Estimated by a model fitted to DFT

formula, space group, case, method, result
HfO2, Pca21, interstitial Li beside a Cu_i interstitial, ML-HSE06, neutral binding energy 1.45 eV
4H-SiC, -, In atom occupying a Si site next to O on the Si site, ML-predicted HSE06, equilibrium binding energy at the conduction band's bottom 0.35 eV